Ga2Pt4O11 (C2/c, monoclinic); ML-DFT-HSE06; predicted band gap: 2.5 eV
Gd3Bi5O12 (I-43m, cubic); ML-DFT-HSE06; predicted band gap: 4.0 eV
Hg3V2O6 (P2_1/c, monoclinic); ML-DD-r2SCANH with spin-orbit coupling; predicted band gap: 2.6 eV
Bi3SbS6 (P2_1/m, monoclinic); ML-DD-r2SCANH with spin-orbit coupling; predicted band gap: 1.3 eV
Pb15NiS48 (P1, triclinic); ML-DFT-HSE06; predicted band gap: 0.9 eV
Tl2MnZr2S6 (C2/m); ML-DFT-HSE06; predicted band gap: 1.7 eV
In3ScO6 (R-3, rhombohedral); ML-DD-r2SCANH with spin-orbit coupling; predicted band gap: 4.6 eV
Ca2Nb3O8 (C2/m); ML-DFT-HSE06; predicted band gap: 1.1 eV
Hf15TiO32 (Im-3m, cubic); ML-DFT-HSE06; predicted band gap: 4.2 eV
Ta2Fe4ZnSn (I41/amd); ML-DFT-HSE06; predicted band gap: 0.0 eV
BaZrS (P4/nmm, tetragonal); ML-DFT-HSE06; predicted band gap: 0.0 eV
K15Ti8ClO24 (P1, triclinic); ML-GW (G₀W₀@r2SCAN); predicted band gap: 5.9 eV
Ti2Ta8O (C2/m, monoclinic); ML-DFT-HSE06; predicted band gap: 0.0 eV
Fr3Ba3Cd3P17 (P4/nmm); ML-G0W0 with spin-orbit coupling; predicted band gap: 2.2 eV
Rb2HgMnCl6 (I4/mmm, tetragonal); ML-DFT-HSE06; predicted band gap: 1.9 eV
Na4Be(NH2)6 (Fdd2, orthorhombic); ML-DFT-HSE06; predicted band gap: 3.7 eV
RbOHfN (Ima2, orthorhombic); ML-DFT-HSE06; predicted band gap: 3.9 eV
PbZr3O8 (P3_221, trigonal); ML-G₀W₀@HSE06 with spin-orbit coupling; predicted band gap: 3.9 eV
GaVSbO6 (P4_2nm, tetragonal); ML-DFT-HSE06; predicted band gap: 3.1 eV
CaCoOSe (Pnma); ML-DFT-HSE06; predicted band gap: 3.2 eV
sodium phosphide (Na3P) (P6_3/mmc, hexagonal); ML-HSE06+D3; predicted band gap: 1.1 eV
C4H12GeNS5 (Cc); ML-DFT-HSE06; predicted band gap: 3.1 eV
AgTaTe3 (Cmcm, orthorhombic); ML-HSE06 with spin-orbit coupling; predicted band gap: 0.0 eV
SmHgAsO (P4/nmm, tetragonal); ML-GW (G₀W₀@r2SCAN) (remark: 4f levels left out); predicted band gap: 1.1 eV